Surrogate-model predictions

ML-predicted r2SCAN predicts that K_Ni bound to a nearest-neighbour Ni vacancy in fcc Ni has a diffusion barrier of 1.79 eV.

surrogate r2SCAN predicts that Cd(i) carrying total charge 0 in α-Al2O3 has a migration barrier of 1.32 eV.

surrogate r2SCAN gives the +3 state of Co atom at an interstitial site in GeO2 (P42/mnm) (rutile) a long-range migration barrier of 2.33 eV.

ML-estimated r2SCAN predicts that Ca substituting Ti and migrating via a Ti vacancy in Ti (hcp) has a migration barrier of 0.97 eV.

estimated HSE06 gives the +4 state of Hf(i) in SnO (tetragonal) a diffusion barrier of 1.25 eV.

surrogate r2SCAN gives Hf on the Zn site paired with a Zn vacancy in the 0 charge state in ZnTe (zinc-blende) a rate-limiting migration barrier of 1.46 eV.

surrogate HSE06 predicts that diffusing Cr interstitials in charge state 0 in InP (zinc-blende) has a kinetic barrier to long-range diffusion of 0.75 eV.

estimated r2SCAN gives interstitial Mn, q = 0 in zinc-blende BAs a rate-limiting migration barrier of 1.75 eV.

ML-r2SCAN gives Hf atom at an interstitial site carrying total charge +2 in YF3 (orthorhombic) a hopping barrier for long-range diffusion of 1.94 eV.

surrogate r2SCAN predicts that vacancy-mediated La diffusion in ZnS (F-43m) (zinc-blende, on Zn's site, paired with a vacancy of Zn, charge -1) has a migration barrier of 1.82 eV.

estimated r2SCAN gives B(W) diffusing via V(W) in W (Im-3m) (bcc) a migration barrier of 1.85 eV.

ML-r2SCAN gives the Se_Ni-V_Ni pair in NiSi (orthorhombic) an activation energy for migration of 2.37 eV.

ML-predicted r2SCAN gives substitutional N on the Si sublattice diffusing with a Si vacancy in the +1 charge state in silicon a diffusion barrier of 2.77 eV.

surrogate HSE06 predicts that Mn migration by the interstitial mechanism in HfSiO4 (I41/amd) (zircon-type, charge +2) has a migration energy of 0.37 eV.

ML-predicted r2SCAN gives substitutional I on the P sublattice diffusing with a P vacancy in the -1 charge state in GaP (zinc-blende) an energy barrier for diffusion (excluding formation) of 3.09 eV.

ML-estimated HSE06 predicts that Co on interstitial sites in charge state +1 in Y3Al5O12 (Ia-3d) (garnet) has an energy barrier for diffusion (excluding formation) of 0.64 eV.

ML-estimated r2SCAN predicts that Se_O with a neighbouring V_O carrying total charge 0 in β-Ga2O3 has a migration energy of 3.62 eV.

ML-HSE06 predicts that mobile interstitial Si, q = +2 in bixbyite Y2O3 has a migration barrier of 1.84 eV.

ML-predicted r2SCAN predicts that hafnium migration by the interstitial mechanism in InGaAs2 (P-4m2) (ordered zinc-blende, charge +1) has a migration barrier of 1.23 eV.

ML-predicted r2SCAN gives mobile interstitial Pd in the +1 charge state in ZnSe (zinc-blende) a hopping barrier for long-range diffusion of 0.28 eV.

surrogate r2SCAN predicts that Ti in interstitial configuration in charge state 0 in AlN (wurtzite) has a kinetic barrier to long-range diffusion of 2.15 eV.

ML-r2SCAN gives P interstitial in the -1 charge state in WS2 (bulk 2H) an energy barrier for diffusion (excluding formation) of 1.06 eV.

ML-HSE06 predicts that interstitial Pd, q = +2 in fluorite CaF2 has a kinetic barrier to long-range diffusion of 2.13 eV.

ML-HSE06 predicts that the 0 state of P_int in Si2N2O (orthorhombic) has a hopping barrier for long-range diffusion of 1.02 eV.